# ML estimates for known or invented materials (not first-principles results)

Formula  Symmetry  Method  Bulk modulus B [GPa]
PrFeC2  Amm2  ML-r2SCAN  137